Estimates for ideal, clean interfaces

With ML-r²SCAN+rVV10, we obtain for AgBr(100) with a PbTe(100) overlayer a work of separation of 0.5 J/m². Calculations on CaS(100) with a Fe₃Si(100) overlayer with ML-r²SCAN+rVV10 (remark: this method failed a lab check: work of separation) yield a work of separation of 1.19 J/m². Calculations on ZrGe(001) with a NbP(001) overlayer with ML-r²SCAN+rVV10 yield a work of separation of 3.39 J/m². With ML-r²SCAN+rVV10, we obtain for P63mc MoN(10-10) on P4/mmm CoPt(001) a work of separation of 3.95 J/m². Calculations on CaO(100) with a Li(110) overlayer with ML-r²SCAN+rVV10 (remark: this method failed a lab check: work of separation) yield a work of separation of 0.73 J/m². With ML-r²SCAN+rVV10, we obtain for YGe(010) with a Nb(100) overlayer a work of separation of 2.93 J/m². With ML-r²SCAN+rVV10, we obtain for Au(110) with a Sr₂Nb₅O₉(001) overlayer a work of separation of 1.8 J/m². Calculations on I4/mmm Dy2O2Te(101) on Pnma Cd2GeAs4(100) with ML-r²SCAN+rVV10 yield a work of separation of 0.7 J/m². Calculations on R-3m AgScO2(0001) on Pnma LaScO3(001) with ML-r²SCAN+rVV10 yield a work of separation of 1.13 J/m². Calculations on LaCu₂(101̄1) with a ZrB₁₂(100) overlayer with ML-r²SCAN+rVV10 yield a work of separation of 3.12 J/m². Calculations on CaPtO₃(110) with an Ag(111) overlayer with ML-r²SCAN+rVV10 (remark: this method failed a lab check: work of separation) yield a work of separation of 1.91 J/m². Calculations on Al(111) with a Pd₂Ge(112̄1) overlayer with ML-r²SCAN+rVV10 yield a work of separation of 2.67 J/m². With ML-r²SCAN+rVV10, we obtain for Pm-3m LaPb3(100) on P63/mmc Ti2AlN(0001) a work of separation of 2.87 J/m². Calculations on 4H SiC(0001)B with a GdSb(100) overlayer with ML-r²SCAN+rVV10 (remark: this method failed a lab check: work of separation) yield a work of separation of 2.4 J/m². Calculations on RuAl(110) on BeO(101̄0) with ML-r²SCAN+rVV10 (remark: this method failed a lab check: a work of adhesion's change between two substrates) yield a work of separation of 1.01 J/m². Calculations on CaZrO₃(100) with a ZrIr₃(110) overlayer with ML-r²SCAN+rVV10 (remark: this method failed a lab check: work of separation) yield a work of separation of 2.43 J/m².